# Learned estimates of DFT results for known or invented materials

Al4VNiMo2O12 in P1
functional: ML-r2SCAN+rVV10, without spin-orbit coupling, averaged at 300 K, over all directions
direction-averaged hole mass: 9.0 m_0

La3CuSnSe7 in P63, aluminum dopant on a tin site (Al_Sn)
functional: ML-r2SCAN+rVV10 with HSE06 band edges
remark: further charges may be stable
(+/0) charge transition level above the VBM: 0.10 eV

a-Si0.61Sr0.24Ta0.15O1.573N0.175
functional: an ML model of a learned potential
density: 3.80 g cm⁻³

SrF2(110) (Fm-3m) on BAsO4(100) (I-4)
functional: ML-r2SCAN+rVV10 with HSE06 band edges
valence-band edge of SrF2 above that of BAsO4: 2.62 eV

Li2TeCl6 in P-31m
functional: ML-r2SCAN and r2SCAN+rVV10
high-frequency dielectric constant: 3.91

CeAg2O3 in C2/m, (110) surface
functional: an ML model of the study of adsorption in HSE06 (starting from r2SCAN's structures)
DFT-HSE06 adsorption energy of atomic hydrogen: -0.81 eV

iridium in Fm-3m, isolated Si impurity
functional: ML-r2SCAN
enthalpy of dissolution of the solute from its elemental form: -0.43 eV

amorphous 39.7Al2O3–52.9SiO2–7.4Sc2O3 (mol%)
functional: ML-r2SCAN
remark: a learned potential made the glass
formation energy per atom (ΔE_f): -3.09 eV per atom

Pm-3m VTc(111) on Pm-3m VRh3(111)
functional: ML-r2SCAN+rVV10
remark: this method failed a lab check
interface separation energy: 5.00 J/m^2

amorphous As24Sn25Se51
functional: ML-r2SCAN with HSE06's shift
remark: a learned potential made the glass; this method failed a lab check
predicted Tauc optical gap: 1.01 eV

amorphous Si19As23Ge10Ti48
functional: ML-r2SCAN+rVV10
remark: a learned potential made the glass
formation energy per atom (E_form): -0.60 eV per atom

NdYIn2O6 in P-1
functional: ML-r2SCANh
remark: without LO-TO splitting
highest Γ-point phonon frequency: 638 cm^-1

BaBe2(PO4)2 in I-4
functional: ML-r2SCAN
electron effective mass: 0.54 m_0

NbN(100) (Fm-3m)/CaNb2O6(010) (Pbcn) contact
functional: ML-r2SCAN+rVV10 with HSE06 band edges
remark: this method failed a lab check
Schottky barrier to the conduction band: 0.76 eV

Bi2OS2 in Pnma
functional: ML-r2SCAN
hole mass: 1.04 m_0

Mg2PdF6 in P-31m
functional: ML-r2SCAN+U
electron effective mass: 34 m_0